These calculated values have been blurred a little, so none is exact.

For the binding energy (positive if they attract) (between neutral defects) of Al on Ge's site next to N on O's site in rutile GeO2 (P42/mnm), approximate hybrid DFT (HSE06) yields 0.1 eV.
With exchange and correlation described by approximate hybrid DFT (HSE06), the binding energy (positive if they attract) (between neutral defects) for C replacing O next to N replacing O in ferroelectric orthorhombic HfO2 is 2.9 eV.
When Na replacing Ca next to the F self-interstitial in fluorite CaF2 is treated with approximate hybrid DFT (HSE06), the binding energy (positive if they attract) (between neutral defects) is 0.01 eV.
The predicted binding energy (positive if they attract) (between neutral defects) for C replacing Ga next to In replacing Ga in wurtzite GaN (#186), using approximate hybrid DFT (HSE06), is 0.62 eV.
Evaluating the binding energy (positive if they attract) (between neutral defects) for Fe replacing Ga next to Si replacing Ga in wurtzite GaN (#186) with approximate hybrid DFT (HSE06) gives 1.0 eV.
Modelling antisite As on the B sublattice next to H in an interstitial position in cubic BAs with approximate hybrid DFT (HSE06), one finds that the binding energy (positive if they attract) (between neutral defects) is 1.28 eV.
Here the binding energy (positive if they attract) (between neutral defects) for Zr replacing Y next to Zr replacing Y in bixbyite Y2O3 is given by approximate hybrid DFT (HSE06) as about 0.30 eV.
With exchange and correlation described by approximate hybrid DFT (HSE06), the binding energy (positive if they attract) (between neutral defects) for Si on Hf's site next to Sr on Hf's site in monoclinic HfO2 (P21/c) (remark: the host may rearrange around Si_Hf–Sr_Hf(0); the host may rearrange around Sr_Hf(0)) is 2.22 eV.
Approximate hybrid DFT (HSE06) binding energy (positive if they attract) (between neutral defects) for C on Si's site next to Ge on Si's site in 4H-SiC (P63mc): 0.33 eV.
Property: binding energy (positive if they attract) (between neutral defects); system: Ga replacing Al next to Ga replacing Al in θ-Al2O3; approximate hybrid DFT (HSE06) value: 0.0 eV.
Q: What is the approximate hybrid DFT (HSE06) binding energy (positive if they attract) (between neutral defects) for Te replacing As next to a Ga vacancy defect in CuAu-I ordered GaInAs2 (an ordered alloy) (remark: v_Ga can rearrange into a lower defect)? A: about 1.46 eV.
Within approximate hybrid DFT (HSE06), the binding energy (positive if they attract) (between neutral defects) for a substitutional S atom next to a substitutional S atom in diamond (C) comes to about 1.53 eV.
Our approximate hybrid DFT (HSE06) estimate of the binding energy (positive if they attract) (between neutral defects) for Al replacing Ge next to an O vacancy defect in argutite (GeO2) is about 2.86 eV.
For Be replacing In next to antisite P on the In sublattice in zincblende InP (#216), approximate hybrid DFT (HSE06) gives the binding energy (positive if they attract) (between neutral defects) as about 1.4 eV.
Question: For Re replacing W next to a W vacancy defect in 2H-WS2 (remark: the donor level of Re_W is probably too deep), what is the binding energy (positive if they attract) (between neutral defects) in approximate hybrid DFT (HSE06)? Answer: 0.96 eV.
The table lists the approximate hybrid DFT (HSE06) binding energy (positive if they attract) (between neutral defects) for Al replacing Zr next to Y replacing Zr in ZrHfO4 (#7, an ordered alloy) as 1.46 eV.
If you need the binding energy (positive if they attract) (between neutral defects) for Mg on Zn's site next to interstitial H in wurtzite ZnO (P63mc), approximate hybrid DFT (HSE06) gives 0.06 eV.
For the binding energy (positive if they attract) (between neutral defects) of the C self-interstitial next to the C self-interstitial in 4H-SiC (#186), approximate hybrid DFT (HSE06) yields 5.59 eV.
